Surrogate-model predictions

At the ML-HSE06 level, the Be_Si-C_O complex in α-quartz SiO2 shows a E_B (neutral) of 5.38 eV.

At the ML-estimated HSE06 level, the nearest-neighbour pair of a single Mn interstitial and Cu at a site normally held by Al in α-Al2O3 (remark: shallow levels aren't counted) shows a +3/+2 ionization level above the VBM of 0.98 eV.

According to ML-HSE06, the 1NN complex of the Au-on-Si substitution with O occupying one C site in 4H-SiC (remark: shallow levels aren't counted) has a ε(0/-1) − E_V of 1.87 eV.

According to ML-HSE06, the -1 state of Br in interstitial configuration in Ge (diamond-cubic) has a rate-limiting migration barrier of 1.23 eV.

According to ML-estimated HSE06, the La_Hf substitutional defect in the first coordination shell of one K atom in place of a host Hf atom in polar orthorhombic HfO2 (space group Pca21) has a fixed-charge binding energy for K_Hf(+1) + La_Hf(-1) → K_Hf–La_Hf(0) of 0.35 eV.

According to ML-predicted HSE06, Al on Si's site next to interstitial Be in diamond cubic Si (space group Fd-3m) has a binding energy (positive if they attract) (Al_Si(-1) + Be_i(0) → Al_Si–Be_i(-1)) of 0.19 eV.

According to estimated HSE06, the S interstitial, q = +2 in cuprite Cu2O has a migration barrier of 0.89 eV.

According to ML-estimated HSE06, substitutional Al on the Zn site directly beside the N_i defect in wurtzite ZnO has a defect-pair binding energy for Al_Zn(+1) + N_i(-1) → Al_Zn–N_i(0) of 1.05 eV.

According to estimated HSE06, the Sc-on-In substitution immediately neighbouring P at a site normally held by In in bixbyite In2O3 (space group Ia-3) has a binding energy of the pair in charge state +2 of 0.31 eV.

At the ML-predicted HSE06 level, a nearest-neighbor pair of an extra, interstitial copper atom and substitutional titanium on the aluminum sublattice in zinc-blende AlAs shows a binding energy in the neutral charge state of 0.95 eV.

At the surrogate HSE06 level, interstitial Cr carrying total charge +1 in AlN (space group P63mc) (wurtzite) shows an energy barrier for diffusion (excluding formation) of 2.12 eV.

At the estimated HSE06 level, a complex of In in place of one Ca atom and Sr on the Ca site in CaF2 (space group Fm-3m) (remark: shallow levels aren't counted) shows a +1/-1 level below the conduction band minimum of 1.76 eV.